Surrogate-model predictions

{"compound": "alpha-Al2O3", "system": "Ga atom occupying an O lattice site next to a Sn atom occupying an Al lattice site", "method": "surrogate hybrid DFT (HSE06)", "remark": "shallow levels aren't counted", "ε(−2/−1) − Ev [eV]": 6.54}
{"compound": "4H-SiC", "system": "Ta atom occupying a Si lattice site next to a Si vacancy", "method": "ML-predicted hybrid DFT (HSE06)", "remark": "shallow levels aren't counted", "ε(0/+1) − Ev [eV]": 0.34}
{"compound": "AlN", "system": "Sb atom occupying an Al lattice site next to Mn in an interstitial position", "method": "ML-hybrid DFT (HSE06)", "remark": "shallow levels aren't counted", "ε(−1/0) − Ev [eV]": 5.06}
{"compound": "rutile SnO2", "space_group": "P4_2/mnm", "system": "Cu in an interstitial position next to Ni in an interstitial position", "method": "surrogate hybrid DFT (HSE06)", "remark": "shallow levels aren't counted", "ε(0/+1) − Ev [eV]": 2.84}
{"compound": "wurtzite BeO", "system": "Hf atom occupying a Be lattice site next to K in an interstitial position", "method": "ML-estimated hybrid DFT (HSE06)", "remark": "shallow levels aren't counted", "ε(−3/−1) − Ev [eV]": 9.26}
{"compound": "hexagonal La2O3", "system": "Cd atom occupying a La lattice site next to a Mn atom occupying a La lattice site", "method": "ML-hybrid DFT (HSE06)", "remark": "shallow levels aren't counted", "ε(−3/−2) − Ev [eV]": 4.05}
{"compound": "ordered Hf0.5Zr0.5O2", "space_group": "Pc", "system": "Na atom occupying a Zr lattice site next to a Sc atom occupying a Hf lattice site, compositionally ordered alloy", "method": "ML-hybrid DFT (HSE06)", "remark": "shallow levels aren't counted", "ε(−4/−2) − Ev [eV]": 1.87}
{"compound": "α-quartz GeO2", "space_group": "P3121", "system": "Be on Ge's site next to Ga on Ge's site", "method": "surrogate hybrid DFT (HSE06)", "remark": "shallow levels aren't counted", "ε(0/+1) − Ev [eV]": 0.66}
{"compound": "β-Ga2O3", "system": "Re atom occupying a Ga lattice site next to a Sc atom occupying a Ga lattice site", "method": "estimated hybrid DFT (HSE06)", "remark": "shallow levels aren't counted", "ε(0/+1) − Ev [eV]": 3.57}
{"compound": "α-quartz SiO2", "space_group": "P3_221", "system": "Al atom occupying a Si lattice site next to a N atom occupying an O lattice site", "method": "ML-estimated hybrid DFT (HSE06)", "remark": "shallow levels aren't counted", "ε(+2/+3) − Ev [eV]": 0.53}
{"compound": "sinoite (Si2N2O)", "system": "Al atom occupying a Si lattice site next to a Re atom occupying a Si lattice site", "method": "estimated hybrid DFT (HSE06)", "remark": "shallow levels aren't counted", "ε(−2/−1) − Ev [eV]": 5.37}
{"compound": "bixbyite Sc2O3", "system": "Ga atom occupying an O lattice site next to a Sr atom occupying a Sc lattice site", "method": "surrogate hybrid DFT (HSE06)", "remark": "shallow levels aren't counted", "ε(−1/0) − Ev [eV]": 3.47}